Estimates for ideal, clean interfaces

estimated r2SCAN+rVV10 run on Pd4S (110)/ZrTe (10-10) interface finished: interfacial work of separation = 1.72 J/m2
estimated r2SCAN+rVV10 run on I4/mmm In(110) on Im-3m V(100) finished: interfacial work of separation = 2.98 J/m2
estimated r2SCAN+rVV10 run on Bi2Ru2O7 (111)/RbNdSe2 (0001) interface (remark: this method failed a lab check: work of separation) finished: interfacial work of separation = 0.51 J/m2
estimated r2SCAN+rVV10 run on P42/mnm MoO2(100) on P6/mmm YB2(11-20) finished: interfacial work of separation = 2.12 J/m2
estimated r2SCAN+rVV10 run on ZrRh3 (111)/ZrS2 (0001) interface (remark: this method failed a lab check: work of separation) finished: interfacial work of separation = 1.92 J/m2
estimated r2SCAN+rVV10 run on Pm-3m NbIr3(111) on P-3m1 HfS2(0001) (remark: this method failed a lab check: work of separation) finished: interfacial work of separation = 1.33 J/m2
estimated r2SCAN+rVV10 run on Fdd2 Y3Ge5(010) on P42/mnm MnO2(100) (remark: this method failed a lab check: work of separation) finished: interfacial work of separation = 2.21 J/m2
estimated r2SCAN+rVV10 run on Ti (10-11)/ScNiSb (110) interface (remark: this method failed a lab check: work of separation) finished: interfacial work of separation = 2.9 J/m2